Estimates from a network trained on simulations for known or invented materials:

formula, space group, system, functional, remark, result
CaTiPd6, "P4/mmm, no. 123", -, ML-r2SCAN, -, R_min at the reflectivity dip 53.8 %
NaAlUBr6, "P-31c, no. 163", -, ML-r2SCAN+U, -, me* along c 18.7 m0
PrNbO4(22-1) (C2/c)/ZnGeP2(110) (I-42d), -, -, ML-r2SCAN+rVV10, -, potential step due to the interface dipole -1.00 eV
Mg16SiAg3, "P21/c, no. 14", -, ML-r2SCAN, -, C44 25.8 GPa
VSn2 contact on BeTe(001), -, -, ML-r2SCAN with HSE06 band edges, this method failed a lab check, φBp 0.54 eV
Yb5MgRh6, "Immm, no. 71", -, ML-r2SCAN, -, imaginary relative permittivity (2nk) at 633 nm 14.2
CoAs (cobalt arsenide), "Pnma, no. 62", -, ML-r2SCAN, -, minimum unscreened plasma frequency 3.34 eV
C9Li9NO2S, "P-1, no. 2", -, ML-r2SCAN+rVV10, -, estimated rate of change of the minimum vertical gap with the natural logarithm of volume 0.42 eV
MgZn2S3, "Imm2, no. 44", Cl atom occupying a S lattice site (Cl_{S}), ML-r2SCAN with HSE06 band edges, further charges may be stable, E_CBM - E(1−/0) 0.16 eV
LaAg3S3, "P-31m, no. 162", at a temperature of 300 K, ML-r2SCAN, -, lattice thermal conductivity κL 0.67 W m-1 K-1
LiV(HSbO4)(SbO4), "Amm2, no. 38", -, ML-r2SCAN+U, -, energy of the lowest non-ferromagnetic order relative to the ferromagnetic state -3 meV per magnetic atom
PtTe(0001) (R-3m)/TiN(100) (Fm-3m), -, -, ML-r2SCAN+rVV10, -, work function of PtTe minus that of TiN 1.96 eV
KCaCl3 (potassium calcium chloride), "Pnma, no. 62", -, ML-r2SCAN+rVV10, -, largest gap in the phonon spectrum 17 cm^-1
GaAs, P63mc, Ba on Ga's site, ML-r2SCAN with HSE06 band edges, further charges may be stable, E_CBM - E(1−/0) 1.11 eV
SrCoSi3CO11, "Immm, no. 71", -, ML-r2SCAN+U and HSE06, -, infrared intensity IIR of the strongest IR-active phonon 3490 km/mol
PdCu2Sb2, Pmn21, -, ML-r2SCAN, -, Debye velocity 1.94 km s⁻¹